Values estimated by a neural network for possibly hypothetical materials

Within ML-r²SCAN+rVV10, non-crystalline SiZrOxNy (Si:Zr = 66:34, O:N = 57:43) (remark: a learned potential made the glass) is found to have a density of 3.7 g/cm³.